Surrogate-model predictions

3C-SiC, complex formed by a hydrogen interstitial defect and carbon-site beryllium
functional: surrogate DFT-HSE06
binding energy (positive if they attract) (Be_C(-2) + H_i(+1) → Be_C–H_i(-1)): 2.55 eV